Surrogate-model predictions

[ML-r2SCAN+rVV10] SiO₂(100) (P4₃2₁2) on top of rhombohedral La₂GeI₂(0001): work of separation = 0.51 J/m^2
[ML-r2SCAN+rVV10] Re(0001)/Nb₂O₅(111) (B-type pentoxide type) interface (remark: this method failed a lab check: a work of adhesion's change between two substrates): work of separation = 1.61 J/m^2
[ML-r2SCAN+rVV10] orthorhombic Cu₃Sn(100) on top of delafossite PtCoO₂(0001): work of separation = 4.98 J/m^2
[ML-r2SCAN+rVV10] Pnma CoB(001) on Fm-3m Au(110): work of separation = 2.87 J/m^2